Surrogate-model predictions

compound; case; functional; remark; result
monoclinic zirconia; defect pair of a vanadium interstitial and substitutional C on the O site; ML-HSE06; -; association energy (positive means attraction) for C_O′′ + vanadium_i′ → (C_O–vanadium_i)′′′ 0.31 eV
monoclinic HfO2; Cd on Hf's site next to interstitial Cu; surrogate HSE06; shallow levels aren't counted; location of ε(-1/-3) above the valence band edge 5.25 eV